Surrogate-model predictions

{"formula": "Si", "sg": "Fd-3m", "case": "Cu migration by the interstitial mechanism, diamond-cubic, charge -1", "xc": "ML-predicted r²SCAN", "migration barrier [eV]": 0.49}
{"formula": "rutile SnO2", "sg": "P42/mnm", "case": "C on Sn's site next to Ca on Sn's site", "xc": "surrogate HSE", "remark": "shallow levels aren't counted", "(−/2−) level relative to the valence band maximum [eV]": 1.71}
{"formula": "monoclinic HfO2", "sg": "P21/c", "case": "carbon–tungsten complex (C_{O}–W_{Hf})", "xc": "ML-estimated HSE", "binding energy Eb (C_{O}^{••••} + W_{Hf}^{••} → (C_{O}–W_{Hf})^{••••••}, isolated defects minus complex) [eV]": -0.85}
{"formula": "wurtzite GaN", "sg": "P63mc", "case": "vacancy–lithium complex (V_{N}–Li_{i})", "xc": "ML-HSE", "remark": "shallow levels aren't counted", "(+/0) level relative to the valence band maximum [eV]": 2.41}
{"formula": "hexagonal BN", "case": "chlorine–nickel complex (Cl_{N}–Ni_{i})", "xc": "estimated HSE", "binding energy Eb (Cl_{N}^{×} + Ni_{i}^{×} → (Cl_{N}–Ni_{i})^{×}, isolated defects minus complex) [eV]": 2.35}
{"formula": "indium gallium zinc oxide (InGaZnO4)", "sg": "P2/m", "case": "hafnium–vacancy complex (Hf_{Zn}–V_{Zn}), chemically ordered alloy", "xc": "ML-estimated HSE", "remark": "shallow levels aren't counted", "(+/0) level relative to the valence band maximum [eV]": 0.62}
{"formula": "3C-SiC", "case": "zinc–vacancy pair moving on the silicon sublattice, charge state +2", "xc": "ML-r²SCAN", "migration barrier [eV]": 4.67}
{"formula": "hexagonal La2O3", "case": "interstitial niobium diffusion, charge state +3", "xc": "ML-estimated r²SCAN", "migration barrier [eV]": 1.68}
{"formula": "InP", "sg": "F-43m", "case": "Cu migration by the vacancy mechanism, zinc-blende, on In's site, paired with a vacancy of In, charge -5", "xc": "ML-predicted r²SCAN", "migration barrier [eV]": 1.79}
{"formula": "α-Al2O3", "sg": "R-3c", "case": "arsenic–nitrogen complex (As_{O}–N_{O})", "xc": "ML-estimated HSE", "binding energy Eb (Fermi energy at the conduction band edge, isolated defects minus complex) [eV]": -0.3}
{"formula": "α-quartz SiO2", "sg": "P3221", "case": "Be on Si's site next to Se on O's site", "xc": "ML-estimated HSE", "binding energy Eb (neutral defects, isolated defects minus complex) [eV]": 4.3}
{"formula": "2H-WS2", "case": "niobium–chlorine complex (Nb_{W}–Cl_{i})", "xc": "ML-HSE", "binding energy Eb (Nb_{W}′ + Cl_{i}^{•} → (Nb_{W}–Cl_{i})^{×}, isolated defects minus complex) [eV]": 0.93}
{"formula": "monoclinic ZrO2", "sg": "P21/c", "case": "copper–nitrogen complex (Cu_{Zr}–N_{O})", "xc": "estimated HSE", "binding energy Eb (Cu_{Zr}′ + N_{O}^{•••} → (Cu_{Zr}–N_{O})^{••}, isolated defects minus complex) [eV]": 3.63}
{"formula": "β-Si3N4", "case": "magnesium–sodium complex (Mg_{Si}–Na_{i})", "xc": "ML-predicted HSE", "binding energy Eb (Mg_{Si}′ + Na_{i}^{•} → (Mg_{Si}–Na_{i})^{×}, isolated defects minus complex) [eV]": 1}
{"formula": "α-SnO", "case": "iron–vacancy complex (Fe_{Sn}–V_{O})", "xc": "ML-estimated HSE", "remark": "shallow levels aren't counted", "(2+/+) level relative to the valence band maximum [eV]": 0.25}
{"formula": "magnesium oxide (MgO)", "sg": "Fm-3m", "case": "potassium–oxygen complex (K_{i}–O_{i})", "xc": "ML-estimated HSE", "remark": "shallow levels aren't counted", "(+/−) level relative to the valence band maximum [eV]": 4.04}
{"formula": "c-BAs", "case": "beryllium–strontium complex (Be_{B}–Sr_{B})", "xc": "ML-predicted HSE", "remark": "shallow levels aren't counted", "(−/2−) level relative to the valence band maximum [eV]": 1.37}
{"formula": "bixbyite In2O3", "sg": "Ia-3", "case": "P on In's site next to a vacancy of O", "xc": "ML-estimated HSE", "binding energy Eb (P_{In}^{••} + V_{O}^{••} → (P_{In}–V_{O})^{••••}, isolated defects minus complex) [eV]": -0.2}
{"formula": "fcc Ni", "case": "iron–vacancy pair moving on the nickel sublattice", "xc": "estimated r²SCAN", "migration barrier [eV]": 1.21}
{"formula": "zinc-blende CdTe", "case": "oxygen–vacancy pair moving on the tellurium sublattice, charge state +1", "xc": "estimated r²SCAN", "migration barrier [eV]": 1.5}
{"formula": "zincite (ZnO)", "case": "copper–copper complex (Cu_{i}–Cu_{i})", "xc": "surrogate HSE", "binding energy Eb (neutral defects, isolated defects minus complex) [eV]": -0.16}
{"formula": "wurtzite BeO", "case": "chlorine–vacancy pair moving on the oxygen sublattice, charge state +3", "xc": "surrogate r²SCAN", "migration barrier [eV]": 2.8}
{"formula": "zinc-blende ZnS", "case": "manganese–manganese complex (Mn_{Zn}–Mn_{i})", "xc": "estimated HSE", "remark": "shallow levels aren't counted", "(+/0) level relative to the valence band maximum [eV]": 2.08}
{"formula": "HfSiO4", "sg": "I41/amd", "case": "gallium–scandium complex (Ga_{Si}–Sc_{Si})", "xc": "ML-predicted HSE", "remark": "shallow levels aren't counted", "(0/−) level relative to the valence band maximum [eV]": 0.95}